Machine-learning estimates, not calculations

[estimated r2SCAN+rVV10] Fm-3m VN(100)/Pm-3m Ti3InN(110): work of separation = 3.87 J/m^2
[estimated r2SCAN+rVV10] Os(0001) on an Y-terminated aluminium diboride-type YB2(11−21) substrate (remark: this method has passed no lab check, and failed one on pairs that react): work of separation = 2.8 J/m^2
[estimated r2SCAN+rVV10] I4/mcm Ta2Si(112)/Im-3m Cr(110): work of separation = 3.85 J/m^2
[estimated r2SCAN+rVV10] CuAu(101) on an orthorhombic perovskite-type YAlO3(010) substrate (remark: this method failed a lab check: a work of adhesion's change between two substrates): work of separation = 1.64 J/m^2
[estimated r2SCAN+rVV10] P63/mcm Nb5N6(0001) on P63/mmc Nb4AlC3(0001): work of separation = 2.25 J/m^2
[estimated r2SCAN+rVV10] Pnma PtSi(100)/P4/nmm ZrS(001): work of separation = 1.72 J/m^2
[estimated r2SCAN+rVV10] R-3m RbHoO2(10-11)/P-3m1 Nd2O2S(0001): work of separation = 0.87 J/m^2
[estimated r2SCAN+rVV10] Pm-3m HoHg(110)/R-3m LiPb(11-20): work of separation = 1.66 J/m^2
[estimated r2SCAN+rVV10] P6/mmm YB2(10-11)/Pna21 ZnSiN2(010) (remark: this method failed a lab check: work of separation): work of separation = 2.22 J/m^2
[estimated r2SCAN+rVV10] I4/mcm Co2B(110)/R32 Ni3Se2(10-11): work of separation = 2.56 J/m^2
[estimated r2SCAN+rVV10] P63/mmc Ti2AlN(0001) on Pnnm RuP2(010) (remark: this method failed a lab check: work of separation): work of separation = 5.33 J/m^2
[estimated r2SCAN+rVV10] Pm-3m Pd3Sn(100)/P63/mmc BaAgP(10-10) (remark: this method failed a lab check: work of separation): work of separation = 1.81 J/m^2
[estimated r2SCAN+rVV10] P4/nmm BaHCl(001)/P-3m1 SrMg2As2(10-11): work of separation = 0.44 J/m^2
[estimated r2SCAN+rVV10] P63mc AlN(10-10)/R-3 CrCl3(0001): work of separation = 0.36 J/m^2
[estimated r2SCAN+rVV10] I4/mmm NbGa3(001) on Pm-3m SrTiO3(110) (remark: this method failed a lab check: work of separation): work of separation = 1.27 J/m^2
[estimated r2SCAN+rVV10] R-3m Ti5Al2C3(0001)/C2/m MnPS3(001) (remark: this method failed a lab check: work of separation): work of separation = 3.37 J/m^2
[estimated r2SCAN+rVV10] I41/amd GdVO4(100)/Cmcm CaSO4(001): work of separation = 0.73 J/m^2
[estimated r2SCAN+rVV10] R-3c Ni3C(11-23)/P-6m2 WC(10-10): work of separation = 4.43 J/m^2
[estimated r2SCAN+rVV10] P63/mcm Zr5Al3C(10-10)/I4/m Nb5Se4(110): work of separation = 1.91 J/m^2
[estimated r2SCAN+rVV10] I41/amd Mo2N(001)/Pm-3m ScAl3(111): work of separation = 2.92 J/m^2
[estimated r2SCAN+rVV10] Pm-3m TlCl(110)/Fm-3m Li2Se(110): work of separation = 0.5 J/m^2
[estimated r2SCAN+rVV10] P63/mcm Zr5Si3(10-10)/P63/mmc Zr2InN(0001): work of separation = 3.92 J/m^2
[estimated r2SCAN+rVV10] Pc Ag2ZnSiS4(010)/Pmn21 AgCu2PS4(010): work of separation = 0.62 J/m^2
[estimated r2SCAN+rVV10] Fm-3m PrH2(111)/Im-3m Nb(111): work of separation = 2.39 J/m^2
[estimated r2SCAN+rVV10] Fm-3m Rb2Se(111)/Fm-3m Li2O(111): work of separation = 0.22 J/m^2
[estimated r2SCAN+rVV10] P63mc CdS(11-20)/Pnma InSbS3(001): work of separation = 0.22 J/m^2
[estimated r2SCAN+rVV10] I4/mcm Ta2Si(112)/Pm-3m LaB6(111): work of separation = 2.88 J/m^2
[estimated r2SCAN+rVV10] R-3m RbSmO2(10-14)/P63/mmc InSe(0001): work of separation = 0.45 J/m^2
[estimated r2SCAN+rVV10] CuPd(110) on SrMoO4(001) (scheelite structure) (remark: this method failed a lab check: a work of adhesion's change between two substrates): work of separation = 0.76 J/m^2
[estimated r2SCAN+rVV10] Fm-3m Co2FeAl(111) on Pm-3m NdCd(111): work of separation = 3.24 J/m^2
[estimated r2SCAN+rVV10] Pm-3m ZrRh3(100)/Fm-3m LiF(100) (remark: this method failed a lab check: work of separation): work of separation = 0.89 J/m^2
[estimated r2SCAN+rVV10] Pm-3n W(111)/P-6m2 WN(0001): work of separation = 6.72 J/m^2